Machine-learning estimates, not calculations

Crystal  Symmetry  System  Theory  Binding energy (positive if they attract) (Fermi level at mid-gap) [eV]
3C-silicon carbide  No. 216  Mo_C–Be_Si pair  ML-estimated hybrid DFT (HSE06)  3.73